Throughout this document, values are a machine-learned model's estimates of what the named functional would produce, not calculations or measurements. Some random noise has been added.

The predicted relaxed work of separation (impurity left on the energetically preferred surface) for TiN(001)/TiSi-terminated Ti5Si3(0001) (Mn5Si3 structure) with fluorine at a coverage of 0.17 ML between film and substrate (remark: not checked against measurements), using ML-estimated DFT-r2SCAN, is 0.5 J/m2.
ML-estimated DFT-r2SCAN bulk-to-interface transfer energy (dopant energy at the best interface site minus that in the semiconductor) for fluorine at an interstitial site located at the Si(100)/Rh2Sb (relaxed from COD 7222905) boundary (remark: an idealized interface): -1.3 eV.
ML-estimated DFT-r2SCAN puts the work of separation (relaxed separated slabs minus the joined interface, per unit area, with the impurity on its preferred side) for the NiAl(110)/TiB(101) (FeB structure) junction incorporating carbon at an areal density of 14.4 nm^-2 (remark: not checked against measurements) at about 2.2 J/m2.
In the ML-estimated DFT-HSE06 description of Bi on O's site next to F on O's site in monoclinic ZrO2 (P21/c), the binding energy Eb for neutral pair from neutral constituents (energy cost of separating the pair) is 2.44 eV.
What does ML-estimated DFT-HSE06 give for the complex binding energy for neutral pair from neutral constituents (isolated defects minus complex) of Hf on Zn's site next to Re on Zn's site in zinc-blende ZnS (F-43m)? 1.9 eV.
The value we adopt for the ML-estimated DFT-HSE06 binding energy (positive if they attract) (between neutral defects) of a silver–manganese defect pair (Agᵢ–Mnᵢ) in rutile O₂Ti is 0.1 eV.
